README: all listed values are machine-learned estimates of what the stated method would give and should not be cited as calculations or measurements. Some random noise has been added.

[ML-estimated r2SCAN+rVV10] The relaxed work of separation for a layer of Ni(111) on a substrate of Hf-ended orthorhombic perovskite-type SrHfO3(101) with 1.4e15 atoms/cm² of Cl sandwiched between them (remark: this method failed a lab check: a work of adhesion's change between two substrates) is 1.2 J/m².
Modelling one Nb atom in an interstitial position at the Ir2Si/Si(111) interface (remark: an idealized interface) with ML-estimated r2SCAN, one finds that the dopant segregation energy (best interface site relative to the semiconductor interior, negative if the interface is preferred) is about -2.4 eV.
The ML-estimated r2SCAN result for the energy of segregation (dopant at the optimal interface site minus dopant in the semiconductor) of B substituting for Si at the interface between VIr (relaxed from COD 2310206) and Si(001) (remark: an idealized interface) is about -1.0 eV.
As for Sn(100) bonded to V-ended V2AlC(0001) (211 MAX structure) with 7.0 B atoms per square nanometre in between (remark: this method has passed no lab check, and failed one on pairs that react), the relaxed separation work with ML-estimated r2SCAN+rVV10 comes out at about 2.76 J/m².
With ML-estimated HSE06, the neutral binding energy (referenced to the two isolated neutral defects, positive if pairing is favoured) for substitutional Re on the Ge site and vanadium at a site normally held by Ge side by side in SiGe, ordered as zinc blende (the real alloy is random) is 1.2 eV.
The value we adopt for the ML-estimated r2SCAN interface segregation energy (lowest-energy interface site minus semiconductor bulk site) of the Bi-on-Si substitution at the buried interface of Ir2Si (Co2Si type)-covered Si(110) (remark: an idealized interface) is about -0.8 eV.
In the case of an interstitial vanadium atom in the interfacial region of NbGe2 (CrSi2 type)/SiGe(110) (remark: an idealized interface), the segregation energy (energy change on moving the dopant from inside the semiconductor to its most stable interface site) from ML-estimated r2SCAN is about -2.08 eV.
Note that the ML-estimated r2SCAN best-site segregation energy for a substitutional Ga atom at the interface of Si(001) with an overlayer of NiSb (remark: an idealized interface) is about -1.23 eV.
The entry for ZrNi2Ga (relaxed from COD 1522464) on Ge(110) with Al on the Ge sublattice at the interface (remark: an idealized interface) records the ML-estimated r2SCAN segregation energy per atom (most stable interface position minus a position inside the semiconductor) as -1.5 eV.
This section concerns an interstitial Li atom where V5Si3 (relaxed from COD 1539602) meets SiGe(001) (remark: an idealized interface), whose dopant segregation energy (positive if the dopant prefers the semiconductor interior to every interface site) in ML-estimated r2SCAN is about -1.0 eV.
Here the attachment energy (one extra neutral interstitial joining a neutral cluster, positive if bound) for a single Cl interstitial trapped by the dopant-decorated vacancy C3V in silicon is given by ML-estimated HSE06 as about 5.3 eV.
Evaluating the incremental binding energy (separate cluster and interstitial minus the combined complex, all neutral) for a dopant-vacancy complex of composition SnV in Ge (Fd-3m) with interstitial Au attached with ML-estimated HSE06 gives 4.1 eV.
[ML-estimated r2SCAN] The separation energy per unit area (after relaxation, impurity kept on the side that minimizes the energy) for Bi(0001) on Al-ended 211 MAX-type V2AlC(0001) with 1.0e15 F atoms per square centimetre trapped beneath the film (remark: not checked against measurements) is 0.1 J/m2.
According to ML-estimated r2SCAN+rVV10, the relaxed separation work (lower of the values for leaving the impurity on the film or on the substrate) for the Pt(001)/Li-ended LiAlO2(101) (γ-LiAlO2 structure) interface after the addition of 4.0 Si atoms per square nanometre (remark: this method failed a lab check: a work of adhesion's change between two substrates) equals 1.51 J/m2.
The ML-estimated r2SCAN number for the segregation energy (best interface site versus semiconductor bulk, negative values favour pile-up) of the Nb_i defect at the boundary between Si3Ge(001) and a film of amorphous Al0.5Ca0.5O0.91N0.23 (remark: an idealized interface; a learned potential made the glass) is 0.0 eV.
Density functional theory with ML-estimated HSE06 puts the pair dissociation energy (energy needed to split the neutral pair into isolated neutral defects) for P occupying one O site as a nearest neighbour of Co occupying one Ge site in rutile GeO2 at about 2.3 eV.
